# ML estimates (not first-principles results)

Calculations on the amorphous Ta$_{0.8}$Nb$_{0.2}$O$_{2.5}$/4H-SiC interface with ML-r2SCAN with hybrid band edges (remark: a learned potential made the glass; this method failed a lab check) yield an electron barrier height of 0.15 eV.

Calculations on a silver-for-phosphorus substitution in phosphorus oxynitride (PON) [R32, #155] with ML-r2SCAN with HSE06 band edges (remark: further charges may be stable) yield an acceptor ionization energy (-/0) of 2.23 eV.